Machine-learning estimates, not calculations

Formula  Functional  Remark  Work of separation [J/m²]
cubic LaPd3 (100)/orthorhombic VB (001) interface  ML-r2SCAN+rVV10  -  4.03
D03 Fe3Al (100)/hexagonal NbB2 (10-11) interface  ML-r2SCAN+rVV10  -  4.24
Fm-3m PtIn2(111) on Pm-3m YMg(100)  ML-r2SCAN+rVV10  -  2.45
tetragonal SrTiN2 (001)/monoclinic PbTi3O7 (001) interface  ML-r2SCAN+rVV10  -  1.69
trigonal Ti3O (10-10)/cubic BAs (110) interface  ML-r2SCAN+rVV10  this method failed a lab check: work of separation  2.66
Re (0001) on top of Cu2O (111)  ML-r2SCAN+rVV10  this method failed a lab check: a work of adhesion's change between two substrates  2.89
A15 Nb3Au (111)/L10 MnPt (110) interface  ML-r2SCAN+rVV10  -  3.7
monoclinic Nb6C5 (110)/rhombohedral RbHoO2 (0001) interface  ML-r2SCAN+rVV10  this method failed a lab check: work of separation  0.46
orthorhombic CaTi2O4 (010)/trigonal Ta2C (10-10) interface  ML-r2SCAN+rVV10  -  4.05
tetragonal PtS (110)/orthorhombic RuSb2 (010) interface  ML-r2SCAN+rVV10  -  1.26
body-centered tetragonal In (110)/monoclinic PbTi3O7 (101) interface  ML-r2SCAN+rVV10  this method failed a lab check: work of separation  0.64
rhombohedral NdAlO3 (10-14)/tetragonal Ba2ZrO4 (110) interface  ML-r2SCAN+rVV10  -  1.87
tetragonal MoSi2 (001)/cubic SrF2 (110) interface  ML-r2SCAN+rVV10  this method failed a lab check: work of separation  0.56
α2-Ti3Al (0001)/tetragonal PbTiO3 (100) interface  ML-r2SCAN+rVV10  this method failed a lab check: work of separation  2.88
Immm Nb3B4(001) on Pmn21 Ag3PS4(100)  ML-r2SCAN+rVV10  this method failed a lab check: work of separation  2.65
cubic YB6 (110)/fcc Cu (110) interface  ML-r2SCAN+rVV10  -  2.71
tetragonal YSi2 (101)/orthorhombic Ag3Sn (001) interface  ML-r2SCAN+rVV10  -  1.68
cubic LaSb (100)/CsCl-type TbZn (100) interface  ML-r2SCAN+rVV10  -  1.65
P63/mcm Ta5N6(0001) on Fd-3m C(111)  ML-r2SCAN+rVV10  this method failed a lab check: work of separation  4.41
CsCl-type TbZn (111)/hexagonal TiB2 (10-12) interface  ML-r2SCAN+rVV10  -  3.47
cubic Ni3Ge (111)/GaSe (0001) [P63/mmc] interface  ML-r2SCAN+rVV10  this method failed a lab check: work of separation  0.62
orthorhombic Pd7Se4 (100)/tetragonal Ir3Si (001) interface  ML-r2SCAN+rVV10  -  3.17
hexagonal Ru (10-10)/α-Ta (110) interface  ML-r2SCAN+rVV10  -  6.28
monoclinic NdSe2 (100)/cubic CoAl2O4 (100) interface  ML-r2SCAN+rVV10  -  1.57
β-W (111)/cubic LuMg (100) interface  ML-r2SCAN+rVV10  -  4.25
Ni (111) on top of TaB (101)  ML-r2SCAN+rVV10  this method has passed no lab check, and failed one on pairs that react  4.17
tetragonal Co2B (101)/rhombohedral RbSmS2 (10-14) interface  ML-r2SCAN+rVV10  this method failed a lab check: work of separation  1.35
orthorhombic Pd3Te2 (110)/trigonal La2O3 (0001) interface  ML-r2SCAN+rVV10  this method failed a lab check: work of separation  0.83
cubic CdSe (110)/tetragonal AgGaS2 (101) interface  ML-r2SCAN+rVV10  -  0.66
Pmmn Cu3Al(100) on Fm-3m Na2Te(111)  ML-r2SCAN+rVV10  this method failed a lab check: work of separation  0.55
hexagonal NdGa2 (10-12)/cubic AlSb (110) interface  ML-r2SCAN+rVV10  this method failed a lab check: work of separation  1.51
orthorhombic PdSi (101)/bcc Mo (100) interface  ML-r2SCAN+rVV10  -  4.05